Approximate values from a learned model for materials that may not exist

1. NbPdO (Cmcm): ML-r2SCAN shear modulus 62 GPa
2. CdLa2O6Pt (P21/c, no. 14): ML-r2SCAN shear modulus 49 GPa